LaB$_6$ on Cd$_2$SeTe (001) by ML-r2SCAN => interfacial energy per unit area (γ$_{int}$) 0.5 J/m²
trigonal RaSiS$_3$ (No. 149), temperature: 300 by ML-r2SCAN => κ$_L$ (avg., isotopically pure, 300 K, r2SCAN-BTE) 1.3 W m-1 K-1
tetragonal Ba$_4$In$_2$Se$_2$S$_5$ (No. 127), neutral missing S atom, S-rich by ML-r²SCAN+rVV10 => ΔE$_f$ 2.5 eV
HgFeBr3 (R-3) by ML-r²SCAN+rVV10 => hole effective mass 1.8 mₑ
(0001) rhombohedral KPd$_2$S$_3$ surface (No. 166) by ML-r²SCAN+rVV10 => ionization potential 3.6 eV
Nb6BiSb (F4132), (321) surface by ML-RPBE => chlorine adsorption energy calculated with the RPBE functional -2.2 eV
tetragonal KIn(NH$_2$)$_4$ (No. 85) by ML-r²SCAN+rVV10 => hole effective mass 7 mₑ
amorphous Ca$_{10}$Ge$_{21}$Se$_{46}$Te$_{23}$ by ML-r²SCAN with HSE06's shift (remark: a learned potential made the glass; this method failed a lab check) => predicted Tauc gap energy E$_T$ 1.3 eV
Zr3Os on amorphous HfO2 by ML-r2SCAN (remark: a learned potential made the glass) => work per unit area to separate the interface without relaxation 3.4 J/m²
trigonal Li$_5$Hf$_6$N$_4$ (No. 162), neutral missing Hf atom, Hf-rich by ML-r2SCAN => ΔE$_f$ 3.2 eV
hexagonal Ta$_2$GaC (0001) on top of scheelite-type CaZnF$_4$ (101) by ML-r²SCAN+rVV10 with HSE06 band edges (remark: this method failed a lab check) => Schottky barrier Φ$_n$ 1.6 eV
Ta4In8SiGe2Se12 (Pbam) by ML-PBEsol => E$_f$ -0.5 eV atom⁻¹
(001) monoclinic Bi$_2$S$_3$ surface (No. 15) by ML-r²SCAN+rVV10 => ionization potential 6.0 eV
CsYMo2O8 (I-4) by ML-r2SCAN => static ε$_r$ 11
tetragonal Ba$_2$Ag$_{28}$GeSb$_{23}$As$_7$Se$_{14}$ (No. 99) by ML-r²SCAN+rVV10 => ħω_p 2.1 eV
cubic ScAl$_3$ (100) on top of monoclinic Al$_2$O$_3$ (100), lattice match 2 by ML-r²SCAN+rVV10 with HSE06 band edges (remark: this method failed a lab check) => Schottky barrier Φ$_n$ 1.8 eV